Approximate values from a learned model for real and hypothetical materials (not first-principles results):

Task: estimate the ML-DFT-r2SCAN result for ScZn8Ga2Co3Ni5 (space group Cm, no. 8).
Answer: absorptive part ε2 of the complex permittivity for 633 nm light 19.2

Q: What does ML-DFT-r2SCAN give for Sc4CaPdZn2 (space group R-3m, no. 166)?
A: The absorptive part ε2 of the complex permittivity for 633 nm light is 12.3.

Q: What does ML-r²SCAN+rVV10 give for TiVPo2GeTe3 (space group P3m1)?
A: The absorptive part ε2 of the complex permittivity for 633 nm light is 13.5.

Task: estimate the ML-DFT-r2SCAN result for CaCu10Ga2 (space group Fmmm, no. 69).
Answer: absorptive part ε2 of the complex permittivity for 633 nm light 13.0

Task: estimate the ML-DFT-r2SCAN result for LiPd4In8 (space group P2/m, no. 10).
Answer: absorptive part ε2 of the complex permittivity for 633 nm light 20.2

Task: estimate the ML-DFT-r2SCAN result for HfPd6P (space group Cmmm, no. 65).
Answer: absorptive part ε2 of the complex permittivity for 633 nm light 22.4

Task: estimate the ML-DFT-r2SCAN result for Sr3Mg3In (space group Cmcm, no. 63).
Answer: absorptive part ε2 of the complex permittivity for 633 nm light 10.7

Task: estimate the ML-DFT-r2SCAN result for SmCo3NiGeRu (space group P63mc, no. 186).
Answer: absorptive part ε2 of the complex permittivity for 633 nm light 25.5

Task: estimate the ML-DFT-r2SCAN result for Y12Si14Ni6Sn3C4 (space group P3m1, no. 156).
Answer: absorptive part ε2 of the complex permittivity for 633 nm light 17.6

Task: estimate the ML-DFT-r2SCAN result for Sr4S2Ag5 (space group P2/m, no. 10).
Answer: absorptive part ε2 of the complex permittivity for 633 nm light 8.9

Task: estimate the ML-DFT-r2SCAN result for Y2Ir3CoZr4 (space group P-4m2).
Answer: absorptive part ε2 of the complex permittivity for 633 nm light 17.6

Q: What does ML-DFT-r2SCAN give for Sr4Zn3SiSn2Au6 (space group P4/mmm, no. 123)?
A: The absorptive part ε2 of the complex permittivity for 633 nm light is 16.8.

Task: estimate the ML-DFT-r2SCAN result for Ti5V8C18 (space group P21/c).
Answer: absorptive part ε2 of the complex permittivity for 633 nm light 19.8

Q: What does ML-DFT-r2SCAN give for YTaP6 (space group P4/mmm, no. 123)?
A: The absorptive part ε2 of the complex permittivity for 633 nm light is 16.1.

Task: estimate the ML-DFT-r2SCAN result for CaAgSn (space group Pnma, no. 62).
Answer: absorptive part ε2 of the complex permittivity for 633 nm light 18.0

Q: What does ML-DFT-r2SCAN give for TaVFe2 (space group P4/mmm, no. 123)?
A: The absorptive part ε2 of the complex permittivity for 633 nm light is 20.3.